CaTi5In2O4 [Cm, #8]
functional: ML-DFT (r2SCAN)
K0: 114 GPa